* Cu3Au(111) bonded to Ti2N(101): ML-r²SCAN+rVV10 (remark: this method failed a lab check) work of separation 2.83 J/m²
* W(110) bonded to Si2N2O(110): ML-r²SCAN+rVV10 (remark: this method failed a lab check) work of separation 2.39 J/m²
* Au(001) bonded to AlF3(11−20): ML-r²SCAN+rVV10 (remark: this method failed a lab check) work of separation 0.26 J/m²
* In(101) bonded to La2SiO5(100): ML-r²SCAN+rVV10 (remark: this method failed a lab check) work of separation 0.76 J/m²
* Re(0001) bonded to NbB(111): ML-r²SCAN+rVV10 (remark: this method failed a lab check) work of separation 5.08 J/m²
* Cu(001) on CaCO3(10−14) (calcite structure): ML-r²SCAN+rVV10 (remark: this method failed a lab check) work of separation 0.63 J/m²
* Ag(001) on BaWO4(001) (scheelite structure): ML-r²SCAN+rVV10 (remark: this method failed a lab check) work of separation 0.49 J/m²
* Ba(110) bonded to Ta2O5(111): ML-r²SCAN+rVV10 (remark: this method failed a lab check) work of separation 1.67 J/m²
* Ni(001) on NbSi2(11−21) (C40 structure): ML-r²SCAN+rVV10 (remark: this method failed a lab check) work of separation 4.55 J/m²
* Sn(100) bonded to ThO2(111): ML-r²SCAN+rVV10 (remark: this method failed a lab check) work of separation 0.55 J/m²
* Ti(0001) bonded to MgAl2O4(001): ML-r²SCAN+rVV10 (remark: this method failed a lab check) work of separation 1.48 J/m²
* Rh(001) on Ti-ended Ti2SC(0001) (211 MAX structure): ML-r²SCAN+rVV10 (remark: this method failed a lab check) work of separation 5.93 J/m²